# Properties predicted by machine learning for real and hypothetical materials

Co83Nb11Fe6 metallic glass by ML-DFT-r2SCAN (remark: a learned potential made the glass) -> energy of formation ΔE_f 0.09 eV atom⁻¹